Machine-learning estimates, not calculations

estimated r²SCAN+rVV10 predicts that cubic Ta (100) on a tetragonal BaSe3 (001) substrate (remark: this method failed a lab check: work of separation) has a work of separation per unit area of 3.35 J/m².
estimated r²SCAN+rVV10 predicts that cubic NbIr3 (100) on a tetragonal Cu2ZnSnSe4 (100) substrate (remark: this method failed a lab check: work of separation) has a work of separation per unit area of 3.15 J/m².